| Formula | Symmetry | Case | Theory | Remark | Result |
|---|---|---|---|---|---|
| monoclinic V15TaMg24O64 | Cm | - | ML-hybrid DFT (HSE06) | - | estimated band-gap energy 4.83 eV |
| triclinic WHgNi6Ga2O13 | P1 | - | ML-DFT (r2SCAN) | - | average electron effective mass 0.62 m₀ |
| orthorhombic IrMoV6 | Cmmm | - | ML-DFT (r2SCAN) | - | B0 237 GPa |
| amorphous Zr0.7La0.3O1.85 on GaN | - | - | ML-r2SCAN with hybrid band edges | a learned potential made the glass; this method failed a lab check | ΔEc (Zr0.7La0.3O1.85 relative to GaN) 1.54 eV |
| monoclinic SeAsS | P2_1/c | - | ML-vdW-DF3-opt2 | - | ΔHf -0.03 eV/atom |
| a-MgBH (atomic ratio Mg:B:H = 3:93:4, density 2.998 g/cm³) | - | - | ML-r2SCAN+rVV10 | a learned potential made the glass | E_form 0.30 eV/atom |
| orthorhombic V5Ta3N10 (130) surface | Cmcm | - | ML-DFT (r2SCAN) | - | E_vac − EF 3.90 eV |
| CdIn4Sb4Se | R3m | Sb vacancy | ML-r2SCAN+rVV10 with HSE06 band edges | further charges may be stable | (+/0) level relative to the valence band maximum 0.23 eV |
| monoclinic Sr3NCl3 (001) surface | P2_1/m | - | ML-r2SCAN+rVV10 | - | ionization potential 4.57 eV |
| tetragonal Zn2GeO4 (zinc germanate) | P4_122 | (001) surface | ML-DFT (r2SCAN) | - | surface formation energy 1.22 J/m2 |
| Ba0.5Pb0.5TiO3/Ba0.5Pb0.5Zr0.5Ge0.5O3 heterojunction, coherently strained to (001)-oriented PbZr0.5Sn0.5O3 | - | - | an ML model of a dielectric-dependent hybrid+SOC | this method failed a lab check | valence band offset Ev(Ba0.5Pb0.5TiO3) − Ev(Ba0.5Pb0.5Zr0.5Ge0.5O3) 0.33 eV |
| Zr2N2S | Immm | (114) surface, from the bulk band edges | ML-hybrid DFT (HSE06) | - | ionization potential 5.62 eV |
| a-Si–Ta–O–N (29.3 at.% Si, 4.8 at.% Ta, 56.7 at.% O and 9.2 at.% N) | - | - | ML-r2SCAN+rVV10 | a learned potential made the glass | elastic modulus 84 GPa |
| monoclinic BiNa5O5 | C2/m | - | ML-hybrid DFT (HSE06) | - | estimated band-gap energy 2.50 eV |
| tetragonal CrCs3F7 | P4/mbm | - | ML-r2SCAN+U and HSE06 | - | static dielectric constant ε0 8.4 |
| amorphous Sr55As41La4 oxide | - | - | ML-hybrid DFT (HSE06) | a learned potential made the glass | estimated energy gap including band tails 4.72 eV |